Crystal & Space group & Functional & Result \\
\hline
Y8Ga11FeNi6 & P-3m1 & ML-r2SCAN meta-GGA & volume 18.1 Å³ per atom \\
Ca7In4Ir3 & Fmmm, #69 & ML-r2SCAN meta-GGA & absorption of a small sphere in water (400 to 700 nm) 24.7 μm²/μm³ \\
K2TcBr5F & I4mm, #107 & ML-r²SCAN+rVV10 & hole mass (along c) 2.48 m_e \\
RbH2C10O8Se4 & P-1, #2 & ML-r2SCAN meta-GGA & lowest plasma frequency 0.04 eV \\